README: all listed values are machine-learned estimates of what the stated method would give and should not be cited as calculations or measurements. Some random noise has been added.

Within ML-predicted HSE06, the binding energy Eb for neutral defects (positive = bound) for La on Ti's site next to vanadium on Ti's site in rutile TiO2 (P42/mnm) comes to about 3.6 eV.
What does ML-predicted r2SCAN+rVV10 give for the impurity-modified work of separation of TiAl (101)/Al-terminated Ti2AlN (0001) with a sheet density of 8.4e14 manganese atoms per cm² between film and substrate (remark: this method has passed no lab check, and failed one on pairs that react)? about 3.75 J/m².
In the case of the chromium interstitial at the interface that Ge (001) forms with Sc (remark: an idealized interface), the best-site segregation energy (interface minus semiconductor interior) from ML-predicted r²SCAN is about -1.5 eV.
Question: For the complex formed by Ge-site O and Ge-site Li (OGe–LiGe) in zincblende SiGe (ordered arrangement of the alloy atoms), what is the binding energy Eb (neutral pair from neutral constituents, energy released on pairing) in ML-predicted HSE06? Answer: about 2.57 eV.
This section concerns the Mo monovacancy with phosphorus substituting for S as its nearest neighbour in single-layer MoS2, whose neutral-pair binding energy (positive when the pair is more stable than its separate neutral parts) in ML-predicted HSE06 is about 1.53 eV.
Based on ML-predicted r²SCAN, the bulk-to-interface segregation energy for arsenic substituting for Si at the interface that SiGe (110) forms with Ca (fcc) (remark: an idealized interface) is estimated at -1.02 eV.
System: C on Zr's site next to interstitial Hf in ZrSiO4 (I41/amd); functional: ML-predicted HSE06; binding energy (positive if they attract) (between neutral defects): 7.5 eV.
[ML-predicted HSE06] The binding energy E_b for neutral pair from neutral constituents (energy cost of separating the pair) for a substitutional phosphorus impurity at the germanium site paired with a missing oxygen atom (P(Ge)–v(O)) in quartz-type germanium oxide is -0.1 eV.
